crystal; space group; functional; remark; ω_max(Γ) [cm⁻¹]
BaBi6O4(VO4)4; P-1; ML-hybrid DFT (HSE06); without LO-TO splitting; 956
Sr2Bi2O2Se3; No. 12; ML-DFT (r2SCAN); without LO-TO splitting; 576
Ba2Li2ZrSe5; No. 12; ML-DFT (r2SCAN); without LO-TO splitting; 361
K3TlBr4; No. 5; ML-r2SCAN+rVV10; without LO-TO splitting; 139
Dy2NiReO6; No. 14; ML-r2SCAN+U; without LO-TO splitting; 709
ScNi4Rh3O10; P-1; ML-r2SCAN+U; without LO-TO splitting; 621
CuAl5S8; P-42m; ML-DFT (r2SCAN); without LO-TO splitting; 507
YCaNO; No. 166; ML-DFT (r2SCAN); without LO-TO splitting; 546